These calculated values have been blurred a little, so none is exact

- α-Al2O3, substitutional carbon on the oxygen sublattice paired with a fluorine atom occupying an oxygen site: approximate HSE06 (remark: C_O–F_O(-1) has rearranged away from the named sites) position of the -1/-3 level above the VBM 8 eV
- 4H-SiC in P63mc, vanadium (V, which isn't a vacancy) on Si's site next to interstitial H: approximate HSE06 hybrid DFT transition level above valence band (0/-1) 1.9 eV
- ferroelectric orthorhombic HfO2, N substituting for O paired with Sc on the Hf site: approximate HSE06 ε(+1/0) − E_V 1.8 eV
- silicon, complex of Sb on the Si sublattice and one Pt atom in place of a host Si atom at nearest-neighbour separation: approximate HSE06 +1/0 ionization level above the VBM 0.84 eV
- monoclinic ZrO2, Cl on O's site next to Sr on Zr's site: approximate HSE06 (remark: Cl_O–Sr_Zr(+1) has rearranged away from the named sites; the host may rearrange around Cl_O–Sr_Zr(+1)) +1/-1 ionization level above the VBM 1.07 eV